Y4N (Cmce), (010) surface
functional: ML-r²SCAN
ΔE_H* (r2SCAN): -1.17 eV